Estimates for ideal, clean interfaces

surrogate r2SCAN+rVV10 predicts that Im-3m Ir3Ge7(110) on Fd-3m LaMg2(110) has a work of interfacial separation of 2.7 J/m^2.
surrogate r2SCAN+rVV10 predicts that Pb(110) with a FeCo(110) overlayer has a work of interfacial separation of 2 J/m^2.
surrogate r2SCAN+rVV10 gives Fm-3m Cu(110) on I-42d CdSnP2(110) (remark: this method failed a lab check: work of separation) a work of interfacial separation of 1.9 J/m^2.
surrogate r2SCAN+rVV10 predicts that ZnCl₂(100) with a MnPd(110) overlayer (remark: this method failed a lab check: work of separation) has a work of interfacial separation of 1 J/m^2.